Neural-network predictions for possibly hypothetical materials.

When a film of orthorhombic AlInN2 (010) [wurtzite (10-10)] on tetragonal NaMgAs (001) is calculated with ML-r²SCAN+rVV10 (remark: this method failed a lab check), the ideal work of separation (W_sep) is 0.94 J m-2.
When a film of C49 ZrSi2 (021) on rhombohedral CuAlO2 (01-12) is calculated with ML-r²SCAN+rVV10 (remark: this method failed a lab check), the ideal work of separation (W_sep) is 1.01 J m-2.
We ran ML-r²SCAN+rVV10 on a film of hexagonal La (0001) on tetragonal TaAs (103) (remark: this method failed a lab check) and found that its ideal work of separation (W_sep) is 2.76 J m-2.
When a film of orthorhombic RbO (001) on cubic InAs (110) is calculated with ML-r²SCAN+rVV10 (remark: this method failed a lab check), the ideal work of separation (W_sep) is 0.34 J m-2.
We ran ML-r²SCAN+rVV10 on a film of tetragonal Ta5Si3 (110) on rhombohedral CaCN2 (01-12) (remark: this method failed a lab check) and found that its ideal work of separation (W_sep) is 1.32 J m-2.
We ran ML-r²SCAN+rVV10 on a film of rock-salt MgO (100) on cubic ScNiBi (110) (remark: this method failed a lab check) and found that its ideal work of separation (W_sep) is 0.69 J m-2.
When I4/mmm TiH2(101) on R-3c LaAlO3(10-14) is calculated with ML-r²SCAN+rVV10 (remark: this method failed a lab check), the ideal work of separation (W_sep) is 1.31 J m-2.
When a film of trigonal AgScSe2 (10-10) on rhombohedral Bi2Te3 (0001) is calculated with ML-r²SCAN+rVV10 (remark: this method failed a lab check), the ideal work of separation (W_sep) is 0.26 J m-2.